Estimates for ideal, clean interfaces

According to ML-r2SCAN+rVV10, NiSi2(111) grown on NbP(103) has a work of separation (WoS) of 1.95 J m-2.
According to ML-r2SCAN+rVV10, Hf3AlN(001) grown on Co2B(101) has a work of separation (WoS) of 4.31 J m-2.
At the ML-r2SCAN+rVV10 level, InGaAs2(100) [zincblende (110)] grown on ZnIn2Te4(100) shows a work of separation (WoS) of 0.52 J m-2.
At the ML-r2SCAN+rVV10 level, TiAl(101) on CaO(110) (rock salt structure) (remark: this method failed a lab check: a work of adhesion's change between two substrates) shows an interfacial cleavage energy of 2.26 J m-2.
At the ML-r2SCAN+rVV10 level, body-centered cubic W(100) grown on CsPbCl3(100) (remark: this method failed a lab check: work of separation) shows a work of separation (WoS) of 1.62 J m-2.
At the ML-r2SCAN+rVV10 level, HfB12(111) grown on YRh2(111) shows a work of separation (WoS) of 5.56 J m-2.
At the ML-r2SCAN+rVV10 level, Nb4N5(100) grown on KAs(001) (remark: this method failed a lab check: work of separation) shows a work of separation (WoS) of 0.73 J m-2.
According to ML-r2SCAN+rVV10, BaMg2P2(10-11) grown on CdCN2(01-12) has a work of separation (WoS) of 0.75 J m-2.
At the ML-r2SCAN+rVV10 level, InTe(110) grown on CuAlS2(110) (remark: this method failed a lab check: work of separation) shows a work of separation (WoS) of 0.59 J m-2.
According to ML-r2SCAN+rVV10, P21/c Co2Al9(001) on Fd-3m Si(100) (remark: this method failed a lab check: work of separation) has a work of separation (WoS) of 2.77 J m-2.
According to ML-r2SCAN+rVV10, t-ZrO2(001) grown on LaCuOSe(101) has a work of separation (WoS) of 0.66 J m-2.
According to ML-r2SCAN+rVV10, Mg(10-11) grown on BaF2(110) (remark: this method failed a lab check: work of separation) has a work of separation (WoS) of 0.39 J m-2.
According to ML-r2SCAN+rVV10, Fm-3m Au(111) on I4/mmm NbGa3(101) has a work of separation (WoS) of 2.67 J m-2.
At the ML-r2SCAN+rVV10 level, Nb3Au(111) grown on monoclinic MoTe2(001) shows a work of separation (WoS) of 1.98 J m-2.
According to ML-r2SCAN+rVV10, P4/mbm RbAlF4(100) on R-3m Ba3Nb2O8(0001) has a work of separation (WoS) of 0.51 J m-2.
According to ML-r2SCAN+rVV10, Th(110) grown on tetragonal BaTiO3(210) (remark: this method failed a lab check: work of separation) has a work of separation (WoS) of 2.56 J m-2.
At the ML-r2SCAN+rVV10 level, LaYO3(100) grown on ThCl4(101) shows a work of separation (WoS) of 1.25 J m-2.
At the ML-r2SCAN+rVV10 level, MgMoN2(10-12) grown on SiGe(110) shows a work of separation (WoS) of 1.96 J m-2.
At the ML-r2SCAN+rVV10 level, TiAl3(101) grown on Mo5Si3(101) shows a work of separation (WoS) of 3.52 J m-2.
At the ML-r2SCAN+rVV10 level, tetragonal GeO2(110) grown on AgBr(110) shows a work of separation (WoS) of 0.52 J m-2.
According to ML-r2SCAN+rVV10, TiRu(100) grown on Ta2C(01-11) has a work of separation (WoS) of 4.36 J m-2.
At the ML-r2SCAN+rVV10 level, P6/mmm YCu5(0001) on C2/m In2Ge2O7(010) (remark: this method failed a lab check: work of separation) shows a work of separation (WoS) of 2.66 J m-2.
At the ML-r2SCAN+rVV10 level, YB6(110) grown on Nb5Se4(110) shows a work of separation (WoS) of 1.33 J m-2.
According to ML-r2SCAN+rVV10, the Sb(0001)–Sc-terminated aluminium diboride-structured ScB2(11−21) interface (remark: this method has passed no lab check, and failed one on pairs that react) has an interfacial cleavage energy of 1.36 J m-2.